Properties predicted by machine learning for known or invented materials

Crystal & Space group & Case & Theory & Remark & Result \\
\hline
LaSnS$_2$ & P2$_1$/c & (001) facet, from the bulk band edges & ML-DFT-r2SCAN & - & ionization energy 4.46 eV \\
AlHfO$_3$ & Cc & - & ML-r2SCAN+U & - & formation energy -3.37 eV per atom \\
La$_2$AgAu$_2$ & P4/mbm & - & ML-DFT-r2SCAN & - & predicted band gap 0.00 eV \\
Ti$_3$SiB & Cmcm & (130) facet & ML-DFT-r2SCAN & - & surface energy 2.18 J/m² \\
HfCd$_8$Sn$_4$Ge$_3$P$_{16}$ & I$\bar{4}$ & - & ML-DFT-r2SCAN & - & predicted band gap 1.17 eV \\
LaYO$_3$(100)/WSe$_2$(0001) interface & - & - & ML-r2SCAN+rVV10 with HSE06 band edges & - & valence offset (film less substrate) -1.41 eV \\
amorphous Zr36Si37Ti18Nb9 & - & - & ML-DFT-r2SCAN & a learned potential made the glass & density 5.55 g/cm³ \\
Zr8GeF34 & Cmcm & - & ML-r2SCAN+rVV10 & without LO-TO splitting & highest zone-center phonon 678 cm⁻¹ \\